Machine-learning estimates, not calculations

With estimated r2SCAN+rVV10, we obtain for PdP2O6(010) covered by β-Co(111) (remark: this method failed a lab check: work of separation) a work of separation of 0.82 J/m².

Calculations on Hf(10-10) covered by Ti4O5(001) with estimated r2SCAN+rVV10 yield a work of separation of 2.85 J/m².